{"formula": "orthorhombic SrBrCl", "sg": "Pnma", "xc": "ML-r2SCAN+rVV10", "shear modulus μ [GPa]": 16}
{"formula": "hexagonal CaHgCdF6", "sg": "P-6", "xc": "ML-r2SCAN+rVV10", "electron effective mass m* [mₑ]": 0.5}